| Crystal | Functional | Density (d) [g/cm3] |
|---|---|---|
| amorphous La₀.₄₅Ti₀.₃Ge₀.₂₅O₁.₇₇₅ | an ML model of a learned potential | 5.16 |